Surrogate-model predictions

According to surrogate HSE06 hybrid DFT, Mn on Al's site next to interstitial Cl in wurtzite AlN [P63mc] has a binding energy (positive if they attract) (Mn_Al(0) + Cl_i(+1) → Mn_Al–Cl_i(+1)) of 0.92 eV. At the ML-predicted HSE06 hybrid DFT level, N on O's site next to Te on O's site in alpha-quartz SiO2 [P3221] shows a binding energy (positive if they attract) (N_O(+1) + Te_O(+1) → N_O–Te_O(+2)) of 1.92 eV. At the ML-predicted HSE06 hybrid DFT level, the P–In complex (P_{O}–In_{Zn}) in zincite (OZn) shows a binding energy (positive if they attract) (Fermi level at mid-gap) of 0.61 eV. At the ML-estimated HSE06 hybrid DFT level, As on N's site next to P on Ga's site in wurtzite GaN [P63mc] shows a binding energy (positive if they attract) (As_N(0) + P_Ga(0) → As_N–P_Ga(0)) of 1.09 eV. According to surrogate HSE06 hybrid DFT, Ti on In's site next to interstitial Co in bixbyite In2O3 [Ia-3] has a binding energy (positive if they attract) (Fermi level at the conduction band's bottom) of -0.24 eV. At the surrogate HSE06 hybrid DFT level, the Sn–B complex (Sn_{Hf}–B_{Hf}) in baddeleyite-type HfO2 shows a binding energy (positive if they attract) (B_Hf(-1) + Sn_Hf(-2) → B_Hf–Sn_Hf(-3)) of 0.54 eV. At the estimated HSE06 hybrid DFT level, the Cl–Zr complex (Cl_{i}–Zr_{Ga}) in monoclinic Ga2O3 shows a binding energy (positive if they attract) (Zr_Ga(+1) + Cl_i(-1) → Zr_Ga–Cl_i(0)) of 0.98 eV. According to surrogate HSE06 hybrid DFT, interstitial F next to interstitial Mn in diamond cubic Si [Fd-3m] has a binding energy (positive if they attract) (Fermi level at mid-gap) of 0.87 eV. At the surrogate HSE06 hybrid DFT level, As on Zn's site next to P on In's site in InGaZnO4 [P2/m] (an ordered alloy) shows a binding energy (positive if they attract) (Fermi level at the valence band's top) of -1.2 eV. At the ML-estimated HSE06 hybrid DFT level, the Zn–Cu complex (Zn_{La}–Cu_{La}) in rhombohedral AlLaO3 [R-3c] shows a binding energy (positive if they attract) (Cu_La(0) + Zn_La(0) → Cu_La–Zn_La(0)) of 0.73 eV. At the estimated HSE06 hybrid DFT level, Si on Ge's site next to interstitial Cr in diamond-cubic Ge [Fd-3m] shows a binding energy (positive if they attract) (between neutral defects) of 0.11 eV. According to ML-estimated HSE06 hybrid DFT, the N–In complex (N_{O}–In_{Mg}) in B1 MgO has a binding energy (positive if they attract) (Fermi level at the valence band's top) of -1.35 eV.